crystal	space group	system	theory	remark	result
Sr2Fe9MoO18	P1	(100) surface	ML-r2SCAN+U	-	E_surf 0.95 J/m^2
vanadium/diamond(100)	-	-	ML-r²SCAN	-	interface energy 2.54 J/m^2
Pr3Gd6Bi5O5	P4/n	-	ML-r²SCAN	4f levels left out	estimated band gap 0.00 eV
titanium(10-11)/ML hafnium disulfide contact	-	-	ML-r2SCAN+rVV10	-	rigid work of separation 3.34 J/m^2
Al21.6Ti10.6Sr7.1O60.7 glass	-	-	ML-r2SCAN+rVV10	a learned potential made the glass	E 104 GPa
CoC2O4	P-1	(100) surface, from the bulk band edges	ML-r²SCAN	-	ionization potential (IP) 7.00 eV
Bi2Cr3Te12	P21/c	Hf replacing Bi	an ML model of the study of a defect (r2SCAN, against HSE06's band edges)	further charges may be stable	defect formation energy E_f (E_F at midgap, most favorable chemical potentials) 0.96 eV
Ti6CrBi2	P-62m	-	ML-r²SCAN	-	plasma energy ħω_p 1.55 eV
AgMo2O8Yb	C2221	-	ML-HSE06	-	electronic dielectric constant 3.91
Ca21Zr16.9Si2.4O59.7 glass	-	-	ML-r2SCAN+rVV10	a learned potential made the glass	E 95 GPa
B8Br2ClPt2Th6	P-1	-	ML-r²SCAN	-	modulus of rigidity 35.5 GPa
Ce4Te3	I-43d	-	ML-r2SCAN+rVV10	-	plasma energy ħω_p 1.33 eV
gallium nitride–Si0.9Ga0.1O0.43N1.01 interface	-	-	ML-r2SCAN with hybrid band edges	a learned potential made the glass; this method failed a lab check	conduction band discontinuity (Si0.9Ga0.1O0.43N1.01 minus GaN) 2.36 eV
I4/mmm ZrH2(101) on Fm-3m CdO(100), fit 2	-	-	ML-r2SCAN+rVV10 with HSE06 band edges	this method failed a lab check	φ_Bn -1.07 eV
Al21.6Si10.6Sr7.1O60.7 glass	-	-	ML-HSE06	a learned potential made the glass	estimated E_g including tail states 5.32 eV
Mg on AlN(10-10)	-	-	ML-r²SCAN	-	interface energy 1.50 J/m^2
Pmn21 WTe2(001) on I-4 ZnAl2Te4(001)	-	-	ML-r2SCAN+rVV10 with HSE06 band edges	this method failed a lab check	φ_Bn 1.68 eV
Ge3LaNi2	I4/mmm	-	ML-r²SCAN	-	modulus of rigidity 58 GPa
ordered Bi2Te2.5Se0.5	Cm	-	ML-r2SCAN+rVV10	-	E_form -0.28 eV/atom
CaCdHfO4	Pnnm	-	ML-r²SCAN	-	E_form -2.91 eV/atom
NiSnV	Pnma	Ni diffusing interstitially, path: the easiest	ML-r2SCAN on a learned potential's paths	-	migration energy 0.70 eV
AgSe2	Pnnm	-	ML-r²SCAN	-	room-temperature resistivity 34.0 micro-ohm cm
Ba6Ge7Rh7Si3	Fm-3m	-	ML-PBEsol	-	room-temperature resistivity 91 micro-ohm cm
LiO9Tb2TeV	P21/m	-	ML-r2SCAN+U	4f levels left out	estimated band gap 3.53 eV